Machine-learning estimates, not calculations

CSi (F-43m), silicon-vacancy-assisted migration of silicon-site fluorine, 3C, q=-1
functional: surrogate hybrid DFT (HSE06)
migration barrier: 6.17 eV

monoclinic HfO2 (P21/c), interstitial Cu next to interstitial O
functional: ML-hybrid DFT (HSE06)
pairing energy ((Cu_i-O_i) (q = 0) formed from Cu_i (q = +2) + O_i (q = -2), isolated defects minus complex): 1.48 eV